Estimated by a model fitted to DFT

Q: What does ML-HSE06 give for a Se_O substitution paired with W at an Al site in α-Al2O3 (remark: shallow levels aren't counted)?
A: The transition level below conduction band (-2/-3) is 0.26 eV.

Task: estimate the estimated HSE06 result for S on O's site next to Zr on Zn's site in wurtzite ZnO (P63mc).
Answer: charge-neutral pair binding energy -0.23 eV

Task: estimate the ML-predicted HSE06 result for a complex of Al at a Zr site and O in place of one Zr atom in monoclinic ZrO2 (remark: shallow levels aren't counted).
Answer: energy of the -3/-5 transition below the conduction band bottom 0.77 eV

Task: estimate the ML-predicted HSE06 result for N(i) in the +3 charge state in HfO2 (Pca21) (polar orthorhombic).
Answer: migration energy 1 eV